Estimated by a model fitted to DFT

At the ML-predicted r²SCAN+rVV10 level, Ni(100)/SiS2(110) (remark: this method failed a lab check: work of separation) shows a work of separation of 1.4 J/m2.
According to ML-predicted r²SCAN+rVV10, Co2MnSi(111)/PdSe(100) (remark: this method failed a lab check: work of separation) has a work of separation of 3 J/m2.
At the ML-predicted r²SCAN+rVV10 level, TaN(11-20) (P-62m)/fcc Co(110) shows a work of separation of 2.8 J/m2.
At the ML-predicted r²SCAN+rVV10 level, Y2C(0001)/FeSn(0001) shows a work of separation of 2.9 J/m2.
According to ML-predicted r²SCAN+rVV10, VN(100)/Zr3AlN(001) has a work of separation of 2.9 J/m2.
At the ML-predicted r²SCAN+rVV10 level, NiB(110)/AlB2-type YSi2(10-11) shows a work of separation of 3.1 J/m2.
According to ML-predicted r²SCAN+rVV10, I4/mcm Nb5Ge3(110) on F-43m CdSe(110) (remark: this method failed a lab check: work of separation) has a work of separation of 2 J/m2.
At the ML-predicted r²SCAN+rVV10 level, ThRh3(111)/SrGeTeO6(0001) (remark: this method failed a lab check: work of separation) shows a work of separation of 0.9 J/m2.
At the ML-predicted r²SCAN+rVV10 level, AlB2-type YSi2(10-11)/SiGe(110) (remark: this method failed a lab check: work of separation) shows a work of separation of 1.8 J/m2.
According to ML-predicted r²SCAN+rVV10, P63/mmc NbSe2(0001) on Cmmm Ta5B6(111) has a work of separation of 1.7 J/m2.
At the ML-predicted r²SCAN+rVV10 level, RuAl(111)/ZrGe2(001) shows a work of separation of 3.8 J/m2.
At the ML-predicted r²SCAN+rVV10 level, Au(110)/MgSe2(110) (remark: this method failed a lab check: work of separation) shows a work of separation of 1.2 J/m2.